Surrogate-model predictions

Q: What does surrogate HSE06 give for an O vacancy paired with a C atom at an interstitial site in bixbyite In2O3 (Ia-3) (remark: shallow levels aren't counted)?
A: The position of the +2/0 level above the VBM is 2.4 eV.